Surrogate-model predictions

tetragonal CuBSe<sub>2</sub> (110) with a trigonal Ta<sub>2</sub>C (01-11) overlayer
functional: ML-predicted r2SCAN+rVV10
remark: this method failed a lab check: work of separation
work of separation: 1.95 J/m²

orthorhombic FeAl<sub>3</sub>Si<sub>2</sub> (100) with a cubic Mo (100) overlayer
functional: ML-predicted r2SCAN+rVV10
work of separation: 4.35 J/m²

Ta₃Al₂C(110) grown on Cs₂PtCl₆(110)
functional: ML-predicted r2SCAN+rVV10
remark: this method failed a lab check: work of separation
work of separation: 1.6 J/m²

MoO<sub>3</sub> (100) with a Cu (001) overlayer
functional: ML-predicted r2SCAN+rVV10
remark: this method failed a lab check: a work of adhesion's change between two substrates
work of separation: 1.13 J/m²

orthorhombic Ag<sub>3</sub>PS<sub>4</sub> (010) with a cubic PtIn<sub>2</sub> (110) overlayer
functional: ML-predicted r2SCAN+rVV10
remark: this method failed a lab check: work of separation
work of separation: 0.85 J/m²

cubic LaPd<sub>3</sub> (110) with a cubic Ti<sub>3</sub>AlN (100) overlayer
functional: ML-predicted r2SCAN+rVV10
work of separation: 3.45 J/m²

hexagonal Pd<sub>2</sub>Si (11-21) with a tetragonal TaO<sub>2</sub> (100) overlayer
functional: ML-predicted r2SCAN+rVV10
work of separation: 1.3 J/m²

hexagonal YCu<sub>5</sub> (10-10) with an orthorhombic CoB (001) overlayer
functional: ML-predicted r2SCAN+rVV10
work of separation: 3.85 J/m²